* 1L MoSSe (Se side down)/RhTe2: ML-r²SCAN+rVV10 with HSE06 band edges (remark: this method failed a lab check) electron barrier 1.2 eV